Machine-learning estimates, not calculations

At the estimated HSE06 level, an extra Mn atom between lattice sites and the Hf vacancy side by side in polar orthorhombic HfO2 (remark: shallow levels aren't counted) shows a CBM-referenced depth of ε(-5/-7) of 0.01 eV.
According to ML-estimated HSE06, the N_O-Si_O pair in θ-Al2O3 (remark: shallow levels aren't counted) has a distance of the -2/-3 level below the conduction band of 1.09 eV.